Cl-doped hcp-Co at 750 K / ML-r2SCAN / intergranular segregation free energy -1.10 eV
Tc impurity in Ni at T = 500 K / ML-r2SCAN / intergranular segregation free energy -0.22 eV
Cu impurity in Au at T = 600 K / ML-r2SCAN / intergranular segregation free energy -0.15 eV
H impurity in Pt at T = 600 K / ML-r2SCAN / intergranular segregation free energy -0.14 eV
Co impurity in Ti at T = 550 K / ML-r2SCAN / intergranular segregation free energy -0.66 eV
Ir impurity in Ni at T = 800 K / ML-r2SCAN / intergranular segregation free energy -0.21 eV
Nb impurity in Ni at T = 750 K / ML-r2SCAN / intergranular segregation free energy -0.61 eV
Re in Pd at 700 K / ML-r2SCAN / intergranular segregation free energy -0.17 eV
Br in Ru at 850 K / ML-r2SCAN / intergranular segregation free energy -1.54 eV
Y in Au at 450 K / ML-r2SCAN / intergranular segregation free energy -0.48 eV
Tc impurity in Cu at T = 650 K / ML-r2SCAN / intergranular segregation free energy -0.30 eV
Re impurity in Ni at T = 800 K / ML-r2SCAN / intergranular segregation free energy -0.16 eV
Sb in Pd at 550 K / ML-r2SCAN / intergranular segregation free energy -0.37 eV
Sb impurity in Cu at T = 450 K / ML-r2SCAN / intergranular segregation free energy -0.75 eV
Sn impurity in Ta at T = 550 K / ML-r2SCAN / intergranular segregation free energy -0.45 eV
Zn in Ni at 550 K / ML-r2SCAN / intergranular segregation free energy -0.17 eV